# Learned estimates of DFT results

Rh (110)/1L BiOCl; ML-r²SCAN+rVV10; unrelaxed separation energy per unit area 0.87 J/m^2
tetragonal intermetallic CaAuGa6 (101) [P4/mmm]; ML-DFT-r2SCAN; surface energy σ 0.81 J/m^2